{"formula": "BeC3N11P3Sn2", "sg": "P21", "xc": "ML-r2SCAN", "r2SCAN-BTE orientationally averaged lattice thermal conductivity at 300 K in the isotopically pure limit [W/mK]": 3}